CaCl2HNa (P-4) by ML-DD-RSH-CAM with spin-orbit coupling => predicted bandgap 7.52 eV